Machine-learning estimates, not calculations

crystal	method	remark	result
rock salt-structured SrO (110) with a CoAl (110) overlayer	ML-r2SCAN+rVV10	this method failed a lab check: a work of adhesion's change between two substrates	work of interfacial separation per unit area 1.34 J/m2
film of cubic Ca (111) on tetragonal Nb4N5 (001)	ML-r2SCAN+rVV10	-	interface separation energy 1.89 J/m2
film of tetragonal Ba2ZnN2 (001) on rhombohedral Cs2O (10-14)	ML-r2SCAN+rVV10	-	interface separation energy 0.82 J/m2
Ca(001) on ReB2(10−10) (rhenium diboride structure)	ML-r2SCAN+rVV10	this method has passed no lab check, and failed one on pairs that react	work of interfacial separation per unit area 2.9 J/m2
Pnma SrRuO3(010) on Pm-3m NdZn(100)	ML-r2SCAN+rVV10	-	interface separation energy 4.84 J/m2
Imma SiB3(010) on R3m CsGeI3(11-20)	ML-r2SCAN+rVV10	-	interface separation energy 1.42 J/m2
Pnma Ni3B(011) on Pa-3 MgTe2(100)	ML-r2SCAN+rVV10	this method failed a lab check: work of separation	interface separation energy 1.89 J/m2
R-3m Sr2NBr(10-11) on Immm Na2PtO2(011)	ML-r2SCAN+rVV10	-	interface separation energy 0.36 J/m2
film of orthorhombic Sb2Se3 (100) on orthorhombic CoAsS (010)	ML-r2SCAN+rVV10	-	interface separation energy 0.46 J/m2
Cmce Ga(001) on I4/mmm ZrAl3(101)	ML-r2SCAN+rVV10	-	interface separation energy 2.44 J/m2
film of orthorhombic PtGe (011) on tetragonal CoPt (100)	ML-r2SCAN+rVV10	-	interface separation energy 3.03 J/m2
film of L12 Ni3Si (111) on tetragonal MoSi2 (101)	ML-r2SCAN+rVV10	-	interface separation energy 4.09 J/m2
film of hexagonal Mg (10-10) on hexagonal Re (0001)	ML-r2SCAN+rVV10	-	interface separation energy 2.78 J/m2
film of α-Ti3AlC2 (0001) on trigonal La2O2S (0001)	ML-r2SCAN+rVV10	this method failed a lab check: work of separation	interface separation energy 2.04 J/m2
Fm-3m LaBi(100) on P63/mcm Hf5Ge3(10-10)	ML-r2SCAN+rVV10	-	interface separation energy 2.09 J/m2
film of hexagonal ZnO (11-20) on monoclinic InGa3N4 (010) [wurtzite (11-20)]	ML-r2SCAN+rVV10	-	interface separation energy 3.22 J/m2